Approximate values from a learned model for real and hypothetical materials (not simulated directly)

ML-r²SCAN run on MnRh2Pt (I-43d) finished: ratio of bulk modulus to shear modulus = 2.1
ML-r²SCAN run on Ba5Hf3Sc2Cu5 (P-31c) finished: reflectivity at 633 nm = 52 %
ML-r²SCAN run on Mg3O2(SO4) (Cmc21) finished: stiffness coefficient c44 = 38 GPa
ML-r²SCAN run on MnAg4Au5 (P4/mmm) finished: mean imaginary dielectric constant ε₂ due to interband transitions at wavelengths of 800 to 2500 nm = 31
ML-r²SCAN run on ScNbCu2Ge2 (Cm) finished: transverse wave speed c_T = 3.2 km/s
ML-r2SCAN shifted to the HSE06 gap run on Ag2BiAsS4 (P1) finished: long-wavelength Δn = 0.21
ML-r²SCAN run on TiFePt2 (P4/mmm) finished: average speed of sound = 3.1 km/s
ML-r2SCAN and r2SCAN+rVV10 run on Ba5Al3Ga5Sb2Te20 (Cmc21) finished: reflectance in the transparent region below the gap = 0.24
ML-r²SCAN run on Ba6Pd (Pnma) finished: reflectivity at 450 nm = 45 %
ML-r2SCAN+rVV10 run on Fm-3m CdF2(110) on P-6m2 WC(10-10) finished: shortest distance across the interface = 2.0 Å
ML-r²SCAN run on Er2Mg3Sn (P-3m1) finished: minimum reflectance of the dip = 52 %
ML-r2SCAN shifted to the HSE06 gap run on In2Ru2O7 (Fd-3m) finished: long-wavelength refractive index = 2.7
ML-r²SCAN run on ZnInGaO2S2 (C2) finished: T_D derived from the average phonon frequency = 529 K
ML-r²SCAN run on La6Ni4Ge2As2P3 (P-1) finished: ratio of bulk modulus to shear modulus = 2.0
ML-r²SCAN run on Hf4Zn4NiAs3Pt4 (F-43m) finished: reflectivity at 450 nm = 45 %
ML-r²SCAN run on ScNb6Sn5 (R-3m) finished: electronic DOS g(E_F) = 0.37 per eV per atom
ML-r2SCAN with HSE06 band edges run on BaAl4O7 (Pmn21), F on O's site, in the growth that favours it most (remark: further charges may be stable) finished: formation energy at the VBM for charge state 0 = 1.9 eV
ML-r²SCAN run on Mg6PdPt2 (P-3m1) finished: minimum plasma frequency = 5.8 eV
ML-r2SCAN+rVV10 with HSE06 band edges run on Cmcm ScGe(001) on a P42/mnm Bi2MgO6(101) substrate (remark: this method failed a lab check) finished: p-type Schottky barrier height = 2.2 eV
ML-r2SCAN+rVV10 and r2SCAN run on Ba3OSe2 (P-3m1) finished: mean LO phonon frequency ω_LO = 28 meV
ML-r²SCAN run on SrZnAl2S5 (C2/m) finished: stiffness coefficient c11 = 79 GPa
ML-r²SCAN run on TaRhGe (F-43m) finished: phonon free energy F_ph(50 K) = 33 meV atom⁻¹
ML-r2SCAN+rVV10 run on magnesium nitride chloride (Mg2NCl) (R-3m) finished: cell volume per atom = 14 Å3/atom
ML-r²SCAN run on HfSc14Au (C2/m) finished: perceptual lightness L* = 77
ML-r²SCAN run on Mn3Rh4Sn (I4/mmm) finished: σ_abs/V for a small spherical nanoparticle in water at λ = 700–1350 nm = 5.4 μm²/μm³
ML-r²SCAN run on ZrMn4Nb3Si3C4 (P-6m2) finished: real part of the dielectric function at 633 nm = 5
ML-r²SCAN run on Li2AgIn (Pmma) finished: stiffness coefficient c44 = 32 GPa
ML-r2SCAN+rVV10 run on Pt(001) on WSi2(101) (molybdenum disilicide structure) (remark: this method failed a lab check) finished: contact angle θ = 18 deg
ML-HSE run on SrSiP2 (110) surface (I-42d), from the bulk band edges finished: electron affinity = 2.5 eV
ML-r2SCAN + SOC run on NaBiWO4(TeO4) (I-4) finished: conduction-band spin splitting = 134 meV
ML-r2SCAN shifted to the HSE06 gap + SOC run on Fr2TlScF6 (Fm-3m) finished: absorption threshold for vertical transitions at α = 1 μm⁻¹ = 6.1 eV
ML-r2SCAN+U run on ZnFe3S4 (I-42m) finished: predicted smallest direct band-gap energy E_g,dir = 1.4 eV